Estimates, from a fitted model

Columns: ML-estimated thermal conductivity [W/(m K)]; ML-estimated modulus of compression [GPa]; ML-estimated shear modulus [GPa]; ML-estimated Debye temperature θ_D [K]; ML-estimated volume per atom [Å³/atom]
As3Se4 1.3 16.1 12 170 26.3
Ho2Si2S7 1.6 53 25 290 22.4
Mn-Rh-Ir compound MnRhIr2 56 257 150 380 13.77
Ti2Ta3Lu9La2O28 1.3 154 80 410 12.89
MgPbN2Yb0.016Ga0.004O0.03 11 105 49 360 15.00
Al2TeS4 1.5 23.5 19 270 23.6
Ca3Si3P4O19 4.1 117 71 680 10.78
NbCu3Se0.3S3.7 (P-43m) 3.3 44.7 26 290 20.3